## Pm-3m HfIr3(111) on Fm-3m Li2S(110), fit 2
ML-r2SCAN+rVV10 with HSE06 band edges results
remark: this method failed a lab check
Schottky barrier Φ_n: 1.31 eV

## Hf9In2Ga in P4/mmm, (111) surface
ML-r2SCAN results
surface energy: 1.92 J/m2

## yttrium dicarbide/In2AsP(001) stack
ML-r2SCAN results
energy per unit interface area: -0.40 J/m2

## β-AlIn0.5Ga0.5O3/β-In0.5Ga1.5O3 interface (substrate: β-Ga2O3(001))
an ML model of a dielectric-dependent hybrid+SOC results
remark: this method failed a lab check
valence band step from the second layer to the first layer: -0.13 eV

## Na2LiTi3H3Cl18 in No. 2
ML-r2SCAN results
bulk elastic modulus: 9.4 GPa

## ML germanium monosulfide/tin(100) interface
ML-r2SCAN+rVV10 results
W_ad (unrelaxed): 0.47 J/m2

## amorphous Zn50Si36W14 oxide
ML-r2SCAN+rVV10 results
remark: a learned potential made the glass
modulus of elasticity: 65 GPa

## Ga2Os in I4/mmm, (001) surface
ML-RPBE results
nitrogen adsorption energy calculated with the RPBE functional: 0.15 eV

## amorphous Ta51Si49
ML-r2SCAN results
remark: a learned potential made the glass
energy of formation ΔE_f: -0.22 eV/atom

## lead/diamond(111) stack
ML-r2SCAN with HSE06 band edges results
remark: this method failed a lab check
Schottky barrier Φ_n: 4.08 eV

## Li2MgSnTe4 in No. 82
ML-r2SCAN results
estimated bandgap: 1.60 eV

## Mg4In in No. 12
ML-r2SCAN results
modulus of rigidity (G): 18.5 GPa